Surrogate-model predictions

Within surrogate DFT-r2SCAN, interstitial Zn (Zn_i) diffusion in diamond-cubic carbon (q = 0) is found to have a migration barrier of 2.17 eV.